These calculated values have been blurred a little, so none is exact

We ran approximate HSE on Sn on Hf's site next to a vacancy of Hf in monoclinic HfO2 (P21/c) (remark: the host may rearrange around Sn_Hf–v_Hf(0); the host may rearrange around Sn_Hf–v_Hf(-1); Sn_Hf–v_Hf can rearrange into a lower defect) and found that its trap level Et − Ev (0/-) is 0.93 eV.
When an Al substitutional on Mg paired with a Sc substitutional on Mg in MgO is calculated with approximate HSE, the binding energy of the complex (energy released on pairing) for neutral defects is 0.01 eV.